At the ML-r2SCAN level, Zr₂CoSi₂ [C2/m] shows a resistivity–mean free path product (ρλ) of 38.6 ×10⁻¹⁶ Ω m². According to ML-r2SCAN, LaZr₂Al₄In₆ [R3m] has a resistivity–mean free path product (ρλ) of 25.3 ×10⁻¹⁶ Ω m². According to ML-r2SCAN, TaMn21NbSb7Au32 [R3m] has a resistivity–mean free path product (ρλ) of 27.0 ×10⁻¹⁶ Ω m². At the ML-r2SCAN level, Sr₂YPt₄Sb₃ [P-4m2] shows a resistivity–mean free path product (ρλ) of 22.2 ×10⁻¹⁶ Ω m².